Estimates from a network trained on simulations for known or invented materials (not simulated directly)

Ti (0001) bonded to Sc2O3 (110) / ML-r2SCAN+rVV10 with HSE06 band edges / φBn 1.14 eV
Ca (001) bonded to MgF2 (110) / ML-r2SCAN+rVV10 with HSE06 band edges / φBn 1.47 eV
(110)-oriented Bi2 Na2 Ti3 surface [P4_2/mcm, No. 132] / ML-r²SCAN / surface energy γ 0.48 J m-2
Ca1 O18 Sn6 W3 Zn2 [Fm-3m, No. 225] / ML-HSE06 with spin-orbit coupling where it matters, over all directions / electron effective mass 1.60 mₑ
defect chalcopyrite HgAl2Te4, V_{Te} defect / ML-HSE (remark: further charges may be stable) / (0/−) CTL above the VBM 1.35 eV
Ag2 Cd1 S1 Se3 Sn1 [Cm, No. 8], F_{S} defect / ML-HSE (remark: further charges may be stable) / (+/0) CTL above the VBM 0.83 eV
melt-quenched amorphous bismuth-silicon-arsenic-tellurium-selenium (17 at.% Bi, 18 at.% Si, 13 at.% As, 49 at.% Te and 3 at.% Se) / ML-r2SCAN+D3 (remark: a learned potential made the glass) / per-atom formation energy -0.04 eV per atom
(210)-oriented Li2 Se1 surface [Fm-3m, No. 225] / ML-r²SCAN / ionization potential 5.07 eV
Na6Sn2S7 [C2/c], (11-1) surface, from the bulk band edges / ML-r²SCAN / ionization potential 5.19 eV
LaGaO3/Ba0.5Pb0.5TiO3 heterojunction, coherently strained to (001)-oriented SrZrO3 / an ML model of a dielectric-dependent hybrid+SOC (remark: this method failed a lab check) / conduction band lineup (Ba0.5Pb0.5TiO3 measured from LaGaO3) -1.89 eV
Ge24 Ta11 Tc1 [Pmmm, No. 47] / ML-r²SCAN / estimated VBM–CBM gap 0.00 eV
Cl6 Tc2 Tl1 [C2/m, No. 12] / ML-r2SCAN+U+rVV10 / formation energy -0.94 eV per atom
TcHICl6 [P1] / ML-r2SCAN+rVV10 / effective mass (holes) 11.0 mₑ
K1 Sc1 Te6 Tl8 [I4/m, No. 87] / ML-r2SCAN+rVV10 / electron effective mass 0.35 mₑ
Sc7AlAs8 [F-43m], Al migration by the interstitial mechanism, charge: 3, path: the easiest / ML-r2SCAN on a learned potential's paths / E_mig 1.01 eV
HgBeTe2 [I-42d], temperature: 300 / ML-r2SCAN+rVV10 / isotope-pure κph at T = 300 K, averaged over directions (BTE, r2SCAN) 1.66 W/m-K